According to ML-HSE06, BaMg2As2 (Fddd) has an estimated band gap of 1.5 eV.
At the ML-r2SCAN with HSE06's shift level, As27Ge21Se47Te5 glass (remark: a learned potential made the glass; this method failed a lab check) shows an estimated Tauc gap of 1.3 eV.